Estimates for ideal, clean interfaces

monoclinic Ni3Sn4(001)/cubic PmPo(100)
functional: surrogate r2SCAN+rVV10
work of separation (WoS): 1.4 J/m^2

rhombohedral ZnTiO3(10-14)/orthorhombic YAlO3(100)
functional: surrogate r2SCAN+rVV10
work of separation (WoS): 2.3 J/m^2

tetragonal TaTe4(100)/rock-salt NiO(100)
functional: surrogate r2SCAN+rVV10
remark: this method failed a lab check: work of separation
work of separation (WoS): 0.7 J/m^2

cubic GeTe(110)/orthorhombic CaB2O4(001)
functional: surrogate r2SCAN+rVV10
work of separation (WoS): 0.4 J/m^2

hexagonal Cr2AlC(0001)/cubic LaMg(111)
functional: surrogate r2SCAN+rVV10
work of separation (WoS): 3 J/m^2

I4/mmm Gd2BiO2(001) on Fm-3m PbTe(110)
functional: surrogate r2SCAN+rVV10
remark: this method failed a lab check: work of separation
work of separation (WoS): 1.5 J/m^2